Note: every value here is a machine-learned estimate of the named method's result; none was calculated or measured. Some random noise has been added.

With exchange and correlation described by ML-predicted r2SCAN, the minimum segregation energy (interface minus semiconductor interior, at the most favourable site) for substitutional B at the buried interface of Nb4N5-covered Si(001) (remark: an idealized interface) is -0.7 eV.
At the ML-predicted r2SCAN+rVV10 level, the relaxed work of adhesion for the Sn(100)/Ni2Si(210) (Co2Si structure) boundary decorated with 1/3 ML of B (remark: this method has passed no lab check, and failed one on pairs that react) is about 1.7 J/m².
At the ML-predicted r2SCAN level, the relaxed film-substrate work of separation for Cr(110) on rock salt-type TaN(110) with Cl at a dose of 1.3e15 cm^-2 trapped beneath the film (remark: not checked against measurements) is 2.6 J/m2.
The defect binding energy (pair and separate parts all uncharged, positive means bound) that ML-predicted HSE06 assigns to an extra B atom on the monolayer and Cl at a site normally held by S side by side in monolayer MoS2 is 3.08 eV.
ML-predicted HSE06 predicts the binding energy for the nearest-neighbour configuration of one Ta atom in an interstitial position and Co on the Sc sublattice in Sc2O3 (remark: all defects neutral) to be 4.7 eV.
For the interface segregation energy (referenced to the dopant inside the semiconductor, negative if the best interface site attracts it) for an interface between LaRh3 (relaxed from COD 1539391) and Si(111) containing the B-on-Si substitution (remark: an idealized interface), the ML-predicted r2SCAN value is -0.68 eV.
Evaluating the pairwise binding energy for one Na atom in an interstitial position immediately neighbouring Nb substituting for Ge in Ge (Fd-3m) (remark: all defects neutral) with ML-predicted HSE06 gives 0.8 eV.
Density functional theory with ML-predicted HSE06 puts the binding energy (drop in energy from two distant neutral defects to one neutral pair) for C occupying one O site and the Bi_O substitutional defect in adjacent positions in the hexagonal La2O3 lattice at about 1.7 eV.
Question: For wurtzite AlN containing Ga at a site normally held by Al and the Cl interstitial as nearest neighbours, what is the pair stabilization energy (energy saved by combining two neutral defects into a neutral complex) in ML-predicted HSE06? Answer: about 0.6 eV.
The ML-predicted HSE06 prediction for the pairing energy (isolated neutral defects minus neutral pair, positive if bound) of the first-neighbour pair formed by interstitial vanadium and a single Li atom replacing Zr in monoclinic ZrO2 is about 7.6 eV.
